| compound | space group | case | functional | antisite pair formation energy (nearby sites) [eV] |
|---|---|---|---|---|
| Ti3Mn5 | Pbam | Mn and Ti on each other's sites, charge: 0 | ML-r2SCAN | 0.64 |
| ZrMoAl | Pnma | Mo_Zr–Zr_Mo double antisite, charge: 0 | ML-r2SCAN | 1.35 |
| EuGaSn | P63mc | Ga_Sn–Sn_Ga double antisite, charge: 0 | ML-r2SCAN | 0.45 |
| Dy4O5S | P-3m1 | Dy_O–O_Dy double antisite, charge: 0 | ML-r2SCAN | 10.73 |
| Sr2Te7 | Cmcm | Te_Sr–Sr_Te double antisite, charge: 0 | ML-r2SCAN | 1.41 |
| RuRh3 | R-3m | Rh_Ru–Ru_Rh double antisite, charge: 0 | ML-r2SCAN | -0.10 |
| IrGa | P6/mmm | Ga_Ir–Ir_Ga double antisite, charge: 0 | ML-r2SCAN | 2.13 |
| Tm2Co7B3 | P6/mmm | Co and B on each other's sites, charge: 0 | ML-r2SCAN | 1.11 |
| Ti15SiO32 | P1 | Si_Ti–Ti_Si double antisite, charge: 0 | ML-r²SCAN+U | -0.21 |
| YRh5As2 | Immm | Rh_Y–Y_Rh double antisite, charge: 0 | ML-r2SCAN | 3.44 |
| V3AuC2 | R-3m | C and Au on each other's sites, charge: 0 | ML-r2SCAN | 3.75 |
| V4C3S2 | P-4m2 | C and S on each other's sites, charge: 0 | ML-r²SCAN+rVV10 | 2.69 |
| Bi8Se9 | R-3m | Bi_Se–Se_Bi double antisite, charge: 0 | ML-r²SCAN+rVV10 | 0.09 |
| Ca6Cd5Ge | Cmmm | Cd_Ge–Ge_Cd double antisite, charge: 0 | ML-r2SCAN | -0.02 |
| Ti2Co | I4/mcm | Co_Ti–Ti_Co double antisite, charge: 0 | ML-r2SCAN | 1.42 |
| Li3NbTe4 | P-1 | Li_Nb–Nb_Li double antisite, charge: 0 | ML-r2SCAN | 1.28 |